Estimates, from a fitted model

For each compound: ML-estimated lattice parameter [nm]; ML-estimated room-temperature thermal conductivity [W/(m K)]; ML-estimated bulk modulus [GPa]
In<sub>0.25</sub>Ga<sub>0.75</sub>As [F-43m] = 0.5870, 11, 69
Sc<sub>0.29</sub>Ti<sub>0.71</sub>Al<sub>3</sub> [Pm-3m] = 0.4096, 32, 100
Ba<sub>0.92</sub>Ni<sub>4</sub>Sb<sub>9.5</sub>Sn<sub>2.5</sub> [Im-3] = 1.012, 12, 78
La<sub>3</sub>Al<sub>5</sub>O<sub>12</sub> garnet = 1.162, 8, 170
Yb<sub>2</sub>Ca<sub>3</sub>O<sub>5</sub>F<sub>2</sub> [I4/mmm] = 0.4266, 3.3, 110
NiRh2O4 [Fd-3m] = 0.850, 7.9, 190
TiAl<sub>3</sub>Sb<sub>5</sub> [P6<sub>3</sub>/mcm] = 0.880, 14, 64
BiSi2Br5 [I4/mcm] = 0.867, 1.0, 13
V<sub>0.49</sub>Mo<sub>0.51</sub>N<sub>0.55</sub> [Fm-3m] = 0.3821, 34, 320
NiGeN [P-62c] = 0.5405, 16, 150
YRh<sub>3</sub>B<sub>0.6</sub>C<sub>0.4</sub> [Pm-3m] = 0.4159, 20, 190
Na3Ca3InN4 [P63mc] = 0.690, 3.8, 70
GeVCo<sub>2</sub> [Fm-3m] = 0.5687, 15, 210
B2AgTe4 [Fd-3m] = 0.949, 2.6, 40
Cu<sub>2</sub>Zn<sub>0.04</sub>Fe<sub>0.96</sub>SnS<sub>4</sub> [I-42m] = 0.5489, 3.2, 72
EuRu<sub>4</sub>B<sub>12</sub> [Im-3] = 0.687, 15, 240